ML-r2SCAN+rVV10 with HSE06 band edges predicts that monolayer ZrNCl on NbSe2 (remark: this method failed a lab check) has an n-type barrier height of 1.13 eV.
ML-r2SCAN+rVV10 with HSE06 band edges gives monolayer WS2 on TiS2 (remark: this method failed a lab check) an n-type barrier height of 1.90 eV.
ML-r2SCAN+rVV10 with HSE06 band edges gives monolayer GeS on Al(110) (remark: this method failed a lab check) an n-type barrier height of 0.88 eV.
ML-r2SCAN+rVV10 with HSE06 band edges gives monolayer PdSe₂ in contact with Al(100) (remark: this method failed a lab check) an n-type barrier height of 1.07 eV.
ML-r2SCAN+rVV10 with HSE06 band edges gives monolayer BiOI in contact with Os(0001) (remark: this method failed a lab check) an n-type barrier height of -0.50 eV.
ML-r2SCAN+rVV10 with HSE06 band edges predicts that monolayer WS2 on Hf(10-10) (remark: this method failed a lab check) has an n-type barrier height of 0.84 eV.
ML-r2SCAN+rVV10 with HSE06 band edges predicts that monolayer PdS₂ in contact with Tl(101̄0) (remark: this method failed a lab check) has an n-type barrier height of 0.43 eV.
ML-r2SCAN+rVV10 with HSE06 band edges predicts that monolayer ZrNCl on Hf(0001) (remark: this method failed a lab check) has an n-type barrier height of -0.25 eV.
ML-r2SCAN+rVV10 with HSE06 band edges predicts that monolayer WSSe (S side down) on Cu3Au(111) (remark: this method failed a lab check) has an n-type barrier height of 0.47 eV.
ML-r2SCAN+rVV10 with HSE06 band edges gives monolayer PtSe₂ in contact with VTe₂ (remark: this method failed a lab check) an n-type barrier height of 0.81 eV.
ML-r2SCAN+rVV10 with HSE06 band edges gives monolayer TiS₃ in contact with Al(110) (remark: this method failed a lab check) an n-type barrier height of 0.12 eV.
ML-r2SCAN+rVV10 with HSE06 band edges gives monolayer HfSe₂ in contact with Os(101̄0) (remark: this method failed a lab check) an n-type barrier height of 0.35 eV.
ML-r2SCAN+rVV10 with HSE06 band edges predicts that monolayer phosphorene in contact with As(011̄2) (remark: this method failed a lab check) has an n-type barrier height of 0.61 eV.
ML-r2SCAN+rVV10 with HSE06 band edges predicts that monolayer HfSe₂ in contact with Cu(111) (remark: this method failed a lab check) has an n-type barrier height of 0.17 eV.
ML-r2SCAN+rVV10 with HSE06 band edges predicts that monolayer PtS₂ in contact with Ni(110) (remark: this method failed a lab check) has an n-type barrier height of 1.27 eV.
ML-r2SCAN+rVV10 with HSE06 band edges predicts that monolayer SnS in contact with Y(0001) (remark: this method failed a lab check) has an n-type barrier height of 0.91 eV.